Estimates for ideal, clean interfaces

crystal; theory; remark; interfacial work of separation [J/m2]
rhombohedral AlF3 (10-14)/cubic Rb2O (110) interface; ML-r²SCAN+rVV10; -; 0.81
rutile-type RuO2 (101)/hexagonal ZrNi3 (0001) interface; ML-r²SCAN+rVV10; -; 3.52
P-4m2 InGaSb2(001) [zincblende (100)] on Pna21 ZnCl2(010); ML-r²SCAN+rVV10; -; 0.74
tetragonal ScVO4 (101)/orthorhombic ZnAs (001) interface; ML-r²SCAN+rVV10; -; 0.63
Im-3m Nb(110) on C2/c Y2SiO5(20-1); ML-r²SCAN+rVV10; this method failed a lab check: work of separation; 1.67
tetragonal BaTiO3 (100)/cubic LiBr (100) interface; ML-r²SCAN+rVV10; -; 0.87
monoclinic Hf2Te (001)/orthorhombic SrNb6O16 (010) interface; ML-r²SCAN+rVV10; this method failed a lab check: work of separation; 1.94
cubic HfB12 (100)/rhombohedral Ga2O3 (01-12) interface; ML-r²SCAN+rVV10; this method failed a lab check: work of separation; 3.1
tetragonal NbPd3 (101)/trigonal Sc2C (01-11) interface; ML-r²SCAN+rVV10; -; 3.17
Ibam Ti6Ge5(011) on Fm-3m Au(110); ML-r²SCAN+rVV10; -; 3.35
matlockite-type BaHCl (001)/high-temperature BaSiO3 (001) interface; ML-r²SCAN+rVV10; -; 0.56
orthorhombic YCrO3 (100)/SiC (110) (F-43m) interface; ML-r²SCAN+rVV10; -; 3.37
orthorhombic CuSbS2 (001)/monoclinic GdNbO4 (010) interface; ML-r²SCAN+rVV10; -; 0.32
Fm-3m HfC(100) on Fm-3m KI(100); ML-r²SCAN+rVV10; this method failed a lab check: work of separation; 0.32
tetragonal TiAl (001)/hexagonal BeO (11-20) interface; ML-r²SCAN+rVV10; this method failed a lab check: work of separation; 1.43
rhombohedral Al4C3 (0001)/tetragonal GeO2 (101) interface; ML-r²SCAN+rVV10; -; 1.13